Machine-learning estimates, not calculations

Sn migration by the interstitial mechanism in YF3 [Pnma] (orthorhombic, charge 0) was studied in surrogate HSE06, where its migration barrier equals 0.7 eV.

Within estimated HSE06, the hafnium–rhenium complex (Hf_In–Re_In) in bixbyite In₂O₃ is found to have a binding energy (positive if they attract) (Fermi level at the host's own trapped hole's level) of -1.31 eV.

N on O's site next to Zn on Mg's site in MgO [Fm-3m] was studied in ML-HSE06, where its binding energy (positive if they attract) (N_O(+1) + Zn_Mg(0) → N_O–Zn_Mg(+1)) equals 0.56 eV.

Ge on Ga's site next to interstitial Cr in wurtzite GaN [P63mc] was studied in estimated HSE06, where its binding energy (positive if they attract) (Ge_Ga(+1) + Cr_i(+2) → Ge_Ga–Cr_i(+3)) equals -1.03 eV.